Estimates, from a fitted model

For each compound: ML-estimated thermal expansion coefficient [10⁻⁶/K]; ML-estimated volume per atom [Å^3]; ML-estimated formation enthalpy [eV/atom]; ML-estimated Debye temperature [kelvins]; ML-estimated bulk modulus [GPa]
Sr4SbGaO8 | 11.3 14.0 -2.75 433 121
Ca4LuB3O10 | 7.0 12.3 -3.29 495 105
Pd0.98Al0.02 | 12.2 14.9 -0.07 274 192
Na3YSeF4 | 24.3 16.5 -3.08 358 46.6
TiZr0.6Hf0.4F6.5 | 2.2 16.2 -3.70 353 58
Rb4PtBr4I2 | 38.7 38 -1.44 120 13.3
SiNi4N4 | 9.9 9.7 -0.31 565 211
Pr2Ge2O7 | 8.5 13.5 -2.89 423 126
TiC0.53N0.47 | 8.6 9.9 -1.45 938 272
Zr0.88Gd0.12O1.962 | 7.7 11.9 -3.78 532 181
Si2Cr2PbO8 | 7.7 11.8 -2.52 494 101
KHf2LaO6 | 7.5 13.9 -3.62 472 157
HfMn2Al [Fm-3m] | 12.8 15.4 -0.36 382 120
Ni2Sn [Pnma] | 14.5 13.6 -0.23 308 155
Pt0.79Rh0.21 | 9.0 14.8 0.02 261 264
NaYbTl3SbS5 | 16.0 26 -0.91 176 32.9